# Values estimated by a neural network (not calculations)

Q: What does ML-r²SCAN+U give for Ta3V2CrF18 (space group C222)?
A: The predicted band-gap energy is 0.65 eV.

Q: What does ML-r2SCAN meta-GGA give for KNbO2(MoO4)·H2O(100) (space group P21/c)?
A: The ionization potential is 6.48 eV.